Approximate values from a learned model for real and hypothetical materials.

amorphous Te45Zr22Se21Hf12 oxynitride with 9% N was studied in ML-r2SCAN+rVV10 (remark: a learned potential made the glass), where its density equals 5.5 g cm⁻³. amorphous Si50K34Ti11B5 oxide was studied in ML-r2SCAN+rVV10 (remark: a learned potential made the glass), where its density equals 2.3 g cm⁻³. amorphous Nb2O5-Ta2O5-Al2O3 (molar ratio 83:10:7) was studied in ML-r2SCAN+rVV10 (remark: a learned potential made the glass), where its density equals 4.4 g cm⁻³. Within ML-r2SCAN+rVV10, amorphous P47As27Sb6Te20 (remark: a learned potential made the glass) is found to have a density of 4.4 g cm⁻³. Within ML-r2SCAN+rVV10, amorphous As45Ge18Se37 (remark: a learned potential made the glass) is found to have a density of 4.5 g cm⁻³. Within ML-r2SCAN+rVV10, amorphous Hf0.5Zr0.33Al0.17O1.21N0.47 (remark: a learned potential made the glass) is found to have a density of 7.5 g cm⁻³. amorphous ZrO2-Al2O3-La2O3-Ta2O5 (molar ratio 78.8:9.7:7.9:3.6) was studied in ML-r2SCAN+rVV10 (remark: a learned potential made the glass), where its density equals 5.5 g cm⁻³. Within ML-r2SCAN+rVV10, amorphous Ga2O3-HfO2-ZnO (molar ratio 57.5:36.2:6.3) (remark: a learned potential made the glass) is found to have a density of 6.3 g cm⁻³. Within ML-r2SCAN+rVV10, amorphous Al2O3-ZrO2-HfO2-La2O3 (molar ratio 50.8:25:18.8:5.5) (remark: a learned potential made the glass) is found to have a density of 4.8 g cm⁻³. Within ML-r2SCAN+rVV10, amorphous Ta2O5-Ga2O3-SiO2 (molar ratio 76.6:10.3:13.1) (remark: a learned potential made the glass) is found to have a density of 6.9 g cm⁻³. Within ML-r2SCAN+rVV10, amorphous Si0.54B0.46O1.47N0.2 (remark: a learned potential made the glass) is found to have a density of 2.1 g cm⁻³. Within ML-r2SCAN+rVV10, amorphous SrO-Nb2O5-HfO2-Ta2O5 (molar ratio 49.1:16:28.2:6.7) (remark: a learned potential made the glass) is found to have a density of 5.9 g cm⁻³.